Approximate values from a learned model (not calculations)

amorphous P2O5–In2O3–SiO2 (25.8 mol% P2O5, 25.8 mol% In2O3, 48.5 mol% SiO2) was studied in ML-r2SCAN (remark: a learned potential made the glass), where its static dielectric constant equals 7.11.
Within ML-r2SCAN, amorphous ZrO2–TeO2–Nb2O5 (70.3 mol% ZrO2, 21.6 mol% TeO2, 8.1 mol% Nb2O5) (remark: a learned potential made the glass) is found to have a static dielectric constant of 21.7.
amorphous Ga56Ta29La15 oxide was studied in ML-r2SCAN (remark: a learned potential made the glass), where its static dielectric constant equals 15.1.
amorphous N42Si41H17 at 2.031 g/cm³ was studied in ML-r2SCAN (remark: a learned potential made the glass), where its static dielectric constant equals 6.23.
amorphous Al2O3–K2O–Sc2O3–Nb2O5 (74 mol% Al2O3, 14 mol% K2O, 7 mol% Sc2O3, 5 mol% Nb2O5) was studied in ML-r2SCAN (remark: a learned potential made the glass), where its static dielectric constant equals 8.9.
amorphous Ta2O5–BaO (61.3 mol% Ta2O5, 38.7 mol% BaO) was studied in ML-r2SCAN (remark: a learned potential made the glass), where its static dielectric constant equals 16.8.
amorphous Zn75Sn14Ga11 oxide was studied in ML-r2SCAN (remark: a learned potential made the glass), where its static dielectric constant equals 13.2.
Within ML-r2SCAN, amorphous HfO2–PbO (69 mol% HfO2, 31 mol% PbO) (remark: a learned potential made the glass) is found to have a static dielectric constant of 20.8.